Estimates, from a fitted model

ML-estimated band gap [eV]
CsLa2V3O11 3.1
HPbCI$_{3}$F 2.3
Al$_{0.9}$Ga$_{0.1}$P$_{0.57}$Sb$_{0.43}$ 1.6
Mn$_{0.04}$Y$_{0.96}$PSe$_{3}$O 2.3
Na$_{2}$Hg$_{3}$Sn$_{2}$Se$_{8}$ 1.8
Rb$_{0.6}$K$_{0.4}$TbO$_{2}$ 5.1
Ni$_{3}$ReZnRb$_{4}$O$_{8}$ 1.9
LiCa0.99Sn0.01SbS3 2.1